Throughout this document, values are a machine-learned model's estimates of what the named functional would produce, not calculations or measurements. Some random noise has been added.

Within the ML-estimated r2SCAN approximation, the dopant segregation energy (positive if the dopant prefers the semiconductor interior to every interface site) for the Hf/Si(110) heterointerface hosting Te at a site normally held by Si (remark: an idealized interface) takes the value about -2.7 eV.
Based on ML-estimated r2SCAN+rVV10, the work of separation for the Cd(0001)/Al-ended 211 MAX-type Ti2AlN(0001) stack with C at a coverage of 0.57 ML between the layers (remark: this method has passed no lab check, and failed one on pairs that react) is estimated at 0.41 J/m2.
ML-estimated HSE06 puts the pair binding energy for interstitial W and substitutional Ba on the Ga site on neighbouring sites in Ga2O3 (C2/m) (remark: all defects neutral) at about 4.6 eV.
Within ML-estimated HSE06, the interstitial trapping energy for the Al interstitial bound to a dopant-vacancy complex of composition GeV in Si (Fd-3m) (remark: all defects neutral) comes to 6.25 eV.
For Cr on the Zn sublattice in the first coordination shell of the Te-on-S substitution in ZnS (F-43m), the pair binding energy (neutral charge states, negative if unbound) at the ML-estimated HSE06 level of theory is 0.60 eV.
Modelling an overlayer of Pt(001) on delafossite-type PdCoO2(01-12) with 5.8e14 atoms/cm² of Al at the buried interface (remark: this method has passed no lab check, and failed one on pairs that react) with ML-estimated r2SCAN+rVV10, one finds that the separation energy per unit area (after relaxation, impurity kept on the side that minimizes the energy) is 3.0 J/m2.
Next is the nearest-neighbour pair of the Mn interstitial and Li substituting for Ge in germanium, where ML-estimated HSE06 puts the pair dissociation energy (energy needed to split the neutral pair into isolated neutral defects) at 3.3 eV.
Property: pairwise binding energy; system: germanium with Cd on a host lattice site sitting right next to a vacant lattice site (remark: all defects neutral); ML-estimated HSE06 value: about 1.38 eV.
Note on a film of Au(111) on Re-ended ReB2(0001) (rhenium diboride structure) with C at 0.43 monolayer coverage at the interface (remark: this method has passed no lab check, and failed one on pairs that react): work of separation (relaxed, with the impurity staying on whichever surface gives the lower energy) with ML-estimated r2SCAN+rVV10 is about 2.5 J/m².
When a pair of adjacent defects in SiGe, ordered as zinc blende (the real alloy is random) comprising Ni on the Si sublattice and Pd at an interstitial site is treated with ML-estimated HSE06, the neutral-state binding energy is 1.8 eV.
Using ML-estimated r2SCAN+rVV10, we find that the relaxed interfacial work of separation for CuPd(110)/VN(001) (rock salt structure) with 3/4 ML of O between film and substrate (remark: this method has passed no lab check, and failed one on pairs that react) is 1.0 J/m².
Q: What is the ML-estimated HSE06 defect-pair binding energy (all species neutral, positive for attraction) for the nearest-neighbour configuration of the Pt_i defect and one W atom in an interstitial position in tetragonal SrTiO3? A: 1.27 eV.
Within the ML-estimated HSE06 approximation, the binding energy (cost of moving the two defects far apart, all species neutral) for Sb occupying one O site in the first coordination shell of Cd at a site normally held by Zr in HfZrO4 (Pc) takes the value 3.0 eV.
